Neural-network predictions for materials that may not exist:

ML-DFT (r2SCAN) run on SrCuHgF6 (P-1), (001) surface finished: VBM depth below vacuum = 6.87 eV
ML-r²SCAN+rVV10 run on trigonal Cs3SePo2 (P321), (01-11) slab finished: E_surf = 0.24 J m⁻²
ML-r²SCAN+rVV10 run on orthorhombic Li3AlN2 (Ibam) finished: modulus of rigidity (G) = 84 GPa
ML-r²SCAN+rVV10 run on ThRh3(100)/NbSb2(20-1) interface (remark: this method failed a lab check) finished: ideal work of separation = 3.47 J m⁻²
ML-DFT (r2SCAN) run on monoclinic Th2Pt (C2/m) finished: plasma energy = 3.38 eV
ML-DFT (r2SCAN) run on crystalline Ti3HfN4 in contact with a-Al2O3 (remark: a learned potential made the glass) finished: W_sep (unrelaxed) = 1.37 J m⁻²
ML-DFT (r2SCAN) run on orthorhombic Cs6Li2GeTe4O15 (Pmm2) finished: static relative permittivity = 8.6
ML-r²SCAN+rVV10 run on Fm-3m Ag(111) on Pnma Ca2Ge(011) (remark: this method failed a lab check) finished: ideal work of separation = 1.40 J m⁻²
ML-r²SCAN+U run on triclinic CoBi2W3N4O20 (P-1) finished: bulk modulus B = 49.0 GPa
ML-DFT (r2SCAN) run on amorphous La71N29 (2.402 g/cc) (remark: a learned potential made the glass) finished: static dielectric constant = 19.0
ML-DFT (r2SCAN) run on rhombohedral Cs6PtAu2S (R3) finished: E_form = -0.47 eV/atom
ML-r²SCAN+rVV10 run on amorphous Ta2O5-SiO2-HfO2 (molar ratio 38.9:33.3:27.8) (remark: a learned potential made the glass) finished: per-atom formation energy = -3.13 eV/atom